A fitted model's guesses for possibly hypothetical materials.

1. Ta₂B(101) [I4/mcm] on a GeTe(100) [Fm3̄m] substrate: ML-r2SCAN+rVV10 shortest distance across the interface 2.15 angstrom
2. P-3m1 CaMg2N2(0001) on Fm-3m TiN(100): ML-r2SCAN+rVV10 shortest distance across the interface 2.06 angstrom
3. P63/mmc C(0001) on Pnma YScO3(110): ML-r2SCAN+rVV10 shortest distance across the interface 2.92 angstrom
4. LaOS(111) [Cmce] on a GaAs(110) [F4̄3m] substrate: ML-r2SCAN+rVV10 shortest distance across the interface 1.93 angstrom
5. Al(111) [Fm3̄m] on a BaSnO₃(110) [Pm3̄m] substrate: ML-r2SCAN+rVV10 shortest distance across the interface 1.78 angstrom
6. P4/nmm SnO(001) on Aem2 Bi2TeO5(100): ML-r2SCAN+rVV10 shortest distance across the interface 3.43 angstrom
7. Pt(111) [Fm3̄m] on a Tm₂O₂S(0001) [P3̄m1] substrate: ML-r2SCAN+rVV10 shortest distance across the interface 2.14 angstrom
8. P-3m1 Ge2As2Te5(0001) on P3221 SiO2(10-11), fit 3: ML-r2SCAN+rVV10 shortest distance across the interface 2.21 angstrom
9. CaTiO₃(001) [Pnma] on a CrN(100) [Fm3̄m] substrate: ML-r2SCAN+rVV10 shortest distance across the interface 1.97 angstrom
10. LiGa(110) [Fd3̄m] on a SrO(100) [Fm3̄m] substrate, coincidence cell 2: ML-r2SCAN+rVV10 shortest distance across the interface 1.83 angstrom
11. Mg(0001) [P6₃/mmc] on a TiC(100) [Fm3̄m] substrate: ML-r2SCAN+rVV10 shortest distance across the interface 2.21 angstrom
12. Ge₃N₄(101̄0) [P31c] on a K₂SO₄(100) [Pnma] substrate: ML-r2SCAN+rVV10 shortest distance across the interface 1.92 angstrom